Estimates, from a fitted model

For each compound: ML-estimated bulk modulus B [gigapascals]; ML-estimated total thermal conductivity [W/(m K)]; ML-estimated shear modulus G [GPa]
HoPN₂O₇: 37, 1.97, 18
Bi₂Eu₃: 36, 1.57, 22
tetragonal Mg₂MnO₂Cu₂Se₂ (I4/mmm): 78, 2.27, 38
CrI: 24, 1.75, 12
Ir₂Y₂Se₇: 80, 2.72, 36
LaFe₀.₂₈Ga₀.₇₂O₃: 170, 3.52, 75
RbCsBr₂: 14, 0.93, 7.3
Ni3ZnO8: 110, 8.1, 47
Na2Hg2S3: 25, 0.72, 12
Zr₀.₉₅V₀.₀₅N₀.₉₁: 240, 39.1, 150
hexagonal Fe₂SSe (P6₃/mmc): 80, 3.11, 40
Ru₄LaSi₁₂: 170, 6.3, 100
EuPd3B0.4704O0.0096: 130, 15.6, 42
CoCrC₂: 250, 16.7, 140
HgAg₄Br₆: 26, 0.246, 6.8
SrTiCl6: 20, 0.93, 10